README: all listed values are machine-learned estimates of what the stated method would give and should not be cited as calculations or measurements. Some random noise has been added.

We consider substitutional Ge on the Si site adjacent to a substitutional Cr atom in silicon, for which the ML-predicted HSE06 pair binding energy (neutral charge states, negative if unbound) is about 0.20 eV.
Using ML-predicted HSE06, we find that the defect binding energy (pair and separate parts all uncharged, positive means bound) for the Sc_Si substitutional defect with the Ge vacancy as its nearest neighbour in SiGe, ordered as zinc blende (the real alloy is random) is 2.8 eV.
The incremental binding energy (separate cluster and interstitial minus the combined complex, all neutral) that ML-predicted HSE06 assigns to an extra Na atom between lattice sites added to a vacancy whose nearest neighbours include four As in germanium is 2.0 eV.
Entry for substitutional As and a single Li atom replacing Ge in adjacent positions in the Ge lattice: ML-predicted HSE06 pair binding strength (energy by which the neutral pair lies below its separate neutral constituents) = 1.94 eV.
Next is the 1NN complex of Sn substituting for Si with the Ge vacancy in SiGe, where ML-predicted HSE06 puts the binding energy (energy released when two neutral defects form a neutral pair) at 1.2 eV.
Using ML-predicted HSE06, we find that the neutral-state binding energy for Ba on the Ge sublattice and Li on the Ge sublattice side by side in SiGe, ordered as zinc blende (the real alloy is random) is 1.2 eV.
Applied to the Pd_i defect in the first coordination shell of the S-on-Ge substitution in germanium, ML-predicted HSE06 gives the neutral-pair binding energy (positive when the pair is more stable than its separate neutral parts) as 1.2 eV.
Density functional theory with ML-predicted HSE06 puts the binding energy (energy released when two neutral defects form a neutral pair) for Ni substituting for Ge and the Pd_i defect on neighbouring sites in SiGe, ordered as zinc blende (the real alloy is random) at 1.3 eV.
In the case of one S atom in an interstitial position attached to the Mg3V complex in Ge (Fd-3m), the sequential binding energy (energy with which the preformed neutral cluster holds one further neutral interstitial) from ML-predicted HSE06 is 4.77 eV.
Applied to the In2V complex in Si with S at an interstitial site attached, ML-predicted HSE06 gives the interstitial detachment energy (cost of moving the added interstitial far from the cluster, all species neutral) as 4.8 eV.
The ML-predicted HSE06 pair dissociation energy (energy needed to split the neutral pair into isolated neutral defects) for an extra Zr atom between lattice sites adjacent to Mn substituting for Si in Si is 2.29 eV.
